Neural-network predictions for possibly hypothetical materials (not calculations).

Calculations on the Hf(0001)/single-layer WSSe (S side down) contact with ML-r2SCAN+rVV10 with HSE06 band edges (remark: this method failed a lab check) yield an n-type Schottky barrier of 0.76 eV.

With ML-PBEsol, we obtain for Y2Mn5Al14Ge5 (#69) a bulk resistivity at room temperature of 75 μΩ-cm.

Calculations on a dilute Au solute in Ru (ruthenium) (#194) with ML-r²SCAN yield an impurity solution energy relative to its pure element of 1.45 eV.

Calculations on TaMn3Pd12 (#229) with ML-r²SCAN yield a bulk modulus B of 174 GPa.

With ML-r2SCAN+U+rVV10 and HSE06, we obtain for Cd(H2SeO4)2(HSeO4)2 (P21/c) an electronic contribution to the dielectric constant of 2.73.

With ML-r2SCAN+U, we obtain for a neutral O vacancy in BaMgO3 (R3m) (O-rich) an energy of formation of 0.48 eV.

Calculations on Mn2TcF8 (C2/m) with ML-r²SCAN yield a formation energy per atom of -2.72 eV/atom.

With ML-r2SCAN+rVV10 with HSE06 band edges, we obtain for PtS(101) (P42/mmc) grown on AgAlS2(101) (I-42d) a valence band discontinuity ΔEv (positive if higher in the film) of 0.71 eV.

With ML-r²SCAN, we obtain for a (101)-oriented Y2IrGa8 surface (#123) a work function Φ of 3.70 eV.

With ML-r2SCAN+rVV10 with HSE06 band edges, we obtain for monolayer SnS on Mo(110) (remark: this method failed a lab check) an n-type Schottky barrier of 0.88 eV.

Calculations on the AuIn2(111)/single-layer BiOBr contact with ML-r2SCAN+rVV10 with HSE06 band edges (remark: this method failed a lab check) yield an n-type Schottky barrier of -0.41 eV.

With ML-r2SCAN+U, we obtain for ZrSO4 (#63) a hole mass of 1.79 m_e.

With ML-r2SCAN+D3, we obtain for a-Ge31Sb15S54 (remark: a learned potential made the glass) an estimated bandgap without tail states of 1.73 eV.

With ML-r²SCAN, we obtain for Au8Zn (#139) a free-carrier plasma frequency of 7.76 eV.

Calculations on a vacancy on the Te sublattice in Ho2TeSe2 (#70) (Δμ at the growth limit of lowest defect ΔHf) with ML-r2SCAN with HSE06 band edges (remark: further charges may be stable) yield a formation energy for EF in the middle of the band gap of 1.40 eV.

With ML-r²SCAN, we obtain for V3Pd/AlN(0001) an interface energy of 2.26 J m-2.